Estimates for ideal, clean interfaces

film of tetragonal Nb5Si3 (110) on cubic CoSi (110)
functional: estimated r2SCAN+rVV10
work of separation: 3.8 J/m²

film of cubic HoTe (100) on hexagonal ScB2 (11-20)
functional: estimated r2SCAN+rVV10
work of separation: 1.7 J/m²

film of hexagonal Ti2GaC (0001) on trigonal MgCl2 (0001)
functional: estimated r2SCAN+rVV10
remark: this method failed a lab check: work of separation
work of separation: 0.4 J/m²

film of tetragonal MoSi2 (101) on rhombohedral BaGeF6 (11-20)
functional: estimated r2SCAN+rVV10
remark: this method failed a lab check: work of separation
work of separation: 0.7 J/m²

P63/mmc LaSeF(0001) on P63/mmc WSe2(0001)
functional: estimated r2SCAN+rVV10
work of separation: 0.2 J/m²

film of delafossite PtCoO2 (0001) on ZrSi2-type HfGe2 (021)
functional: estimated r2SCAN+rVV10
work of separation: 4.8 J/m²

film of tetragonal ZnF2 (101) on monoclinic Nb2O5 (100)
functional: estimated r2SCAN+rVV10
work of separation: 1.9 J/m²

film of tetragonal Nb5Se4 (100) on cubic CsCl (110)
functional: estimated r2SCAN+rVV10
remark: this method failed a lab check: work of separation
work of separation: 0.2 J/m²

film of δ-NbN (100) on TaN (10-10) [P-6m2]
functional: estimated r2SCAN+rVV10
work of separation: 2.1 J/m²

film of hexagonal K3Sb (0001) on orthorhombic InVO4 (011)
functional: estimated r2SCAN+rVV10
work of separation: 0.9 J/m²

film of orthorhombic CoB (110) on cubic LaZn (100)
functional: estimated r2SCAN+rVV10
work of separation: 3.8 J/m²

P42/mnm RuO2(100) on P6/mmm VB2(10-12)
functional: estimated r2SCAN+rVV10
work of separation: 3.7 J/m²